These calculated values have been blurred a little, so none is exact

monoclinic ZrO2, nearest-neighbour configuration of the Si_Zr substitutional defect and a single Ti atom replacing Zr
functional: approximate HSE06
binding energy, neutral complex from neutral partners: -0.26 eV

HfZrO4 (space group Pc), N on O's site next to Y on Zr's site, an ordered alloy
functional: approximate HSE06
transition level below conduction band (+2/+1): 3.87 eV

zinc-blende CdTe (space group F-43m), vacant Cd site and one Ag atom in place of a host Cd atom side by side
functional: approximate HSE06
remark: Ag_Cd–v_Cd can rearrange into a lower defect
0/-1 level relative to the VBM: 0.18 eV

SnO2 (space group P42/mnm), Ca migration by the interstitial mechanism, rutile, charge +2
functional: approximate HSE06
migration barrier (along [0 0 1]): 0.3 eV